At the ML-DFT (r2SCAN) level, AuSi (P2/m) shows an estimated band gap of 0.00 eV.
According to ML-DFT (r2SCAN), Ga4Al2O (I4/mmm) has an estimated band gap of 0.00 eV.